Estimates for ideal, clean interfaces

Pd3Te2(010) (Cmcm) on an InGa3N4(010) (Cm) [wurtzite (11-20)] substrate by ML-r2SCAN+rVV10 (remark: this method failed a lab check: work of separation) -> work of separation 1.51 J/m²
LaSF(001) (P4/nmm) on a RbErO2(0001) (R-3m) substrate by ML-r2SCAN+rVV10 -> work of separation 0.24 J/m²
La(001) coating on MoB2(10−14) by ML-r2SCAN+rVV10 (remark: this method has passed no lab check, and failed one on pairs that react) -> work of separation 2.79 J/m²
P3121 Te(10-10) on Pnma CuSbS2(100) by ML-r2SCAN+rVV10 -> work of separation 0.28 J/m²
SrH2(100) (Pnma) on a ZnSe(110) (F-43m) substrate by ML-r2SCAN+rVV10 -> work of separation 1.02 J/m²
BaMg2P2(0001) (P-3m1) on a RbDyO2(10-14) (R-3m) substrate by ML-r2SCAN+rVV10 -> work of separation 0.96 J/m²
PtIn2(110) (Fm-3m) on a ScPdSb(110) (F-43m) substrate by ML-r2SCAN+rVV10 (remark: this method failed a lab check: work of separation) -> work of separation 2.43 J/m²
PrCd(100) (Pm-3m) on a Ti2AlC(0001) (P6_3/mmc) substrate by ML-r2SCAN+rVV10 -> work of separation 2.72 J/m²
Pd(100) (Fm-3m) on an YGa2(0001) (P6/mmm) substrate by ML-r2SCAN+rVV10 -> work of separation 4.09 J/m²
LaRh(010) (Cmcm) on an In(110) (I4/mmm) substrate by ML-r2SCAN+rVV10 -> work of separation 1.77 J/m²
Cmcm YSi(001) on Pm-3m SrMg(100) by ML-r2SCAN+rVV10 -> work of separation 1.62 J/m²
AgScO2(0001) (R-3m) on a B6O(01-12) (R-3m) substrate by ML-r2SCAN+rVV10 -> work of separation 1.72 J/m²
Cu3Au(111) on NiSi(011) (MnP structure) by ML-r2SCAN+rVV10 (remark: this method has passed no lab check, and failed one on pairs that react) -> work of separation 2.8 J/m²
TaSb2(10-1) (C2/m) on a ZnCO3(10-14) (R-3c) substrate by ML-r2SCAN+rVV10 (remark: this method failed a lab check: work of separation) -> work of separation 0.35 J/m²
YPt3(100) (Pm-3m) on a TaS2(0001) (P6_3/mmc) substrate by ML-r2SCAN+rVV10 -> work of separation 1.86 J/m²
CuGaO2(01-12) (R-3m) on a Sr2In2O5(100) (Ima2) substrate by ML-r2SCAN+rVV10 -> work of separation 1.44 J/m²